amorphous B16Fe80Ge4 by ML-r2SCAN (remark: a learned potential made the glass; the modulus is about 15% above a fully relaxed glass's) => Young's modulus 160 GPa
amorphous In11S26Se58Sn5 by ML-r²SCAN+rVV10 (remark: a learned potential made the glass) => Young's modulus 18 GPa
amorphous Fe72Si17Ti11 (ρ = 2.896 g/cm³) by ML-r²SCAN+rVV10 (remark: a learned potential made the glass) => Young's modulus 229 GPa
amorphous Fe16H49N22W13 (ρ = 2.261 g/cm³) by ML-r²SCAN+rVV10 (remark: a learned potential made the glass) => Young's modulus 153 GPa
amorphous As2S66Te32 by ML-r²SCAN+rVV10 (remark: a learned potential made the glass) => Young's modulus 14 GPa
amorphous SiCaBOxNy (Si:Ca:B = 92:5:3, O:N = 65:35) by ML-r²SCAN+rVV10 (remark: a learned potential made the glass) => Young's modulus 119 GPa
amorphous Y59Al21P18B2 oxide by ML-r²SCAN+rVV10 (remark: a learned potential made the glass) => Young's modulus 103 GPa
amorphous Ni57Hf43 oxynitride with 50% N by ML-r²SCAN+rVV10 (remark: a learned potential made the glass) => Young's modulus 135 GPa
amorphous Hf0.51Al0.32Mg0.17O1.67 by ML-r²SCAN+rVV10 (remark: a learned potential made the glass) => Young's modulus 149 GPa
amorphous B19La81 by ML-r2SCAN (remark: a learned potential made the glass; the modulus is about 15% above a fully relaxed glass's) => Young's modulus 30 GPa
amorphous SiZrAlOxNy (Si:Zr:Al = 69:16:15, O:N = 69:31) by ML-r²SCAN+rVV10 (remark: a learned potential made the glass) => Young's modulus 126 GPa
amorphous Hf0.45La0.34Al0.21O1.725 by ML-r²SCAN+rVV10 (remark: a learned potential made the glass) => Young's modulus 113 GPa
amorphous Zr0.94Ta0.06O2.03 by ML-r²SCAN+rVV10 (remark: a learned potential made the glass) => Young's modulus 138 GPa
amorphous Mg32Se31Te37 by ML-r²SCAN+rVV10 (remark: a learned potential made the glass) => Young's modulus 31 GPa
amorphous Ti0.38Nb0.31Ta0.31O2.31 by ML-r²SCAN+rVV10 (remark: a learned potential made the glass) => Young's modulus 91 GPa
amorphous C50Si33Ti17 (ρ = 1.547 g/cm³) by ML-r²SCAN+rVV10 (remark: a learned potential made the glass) => Young's modulus 91 GPa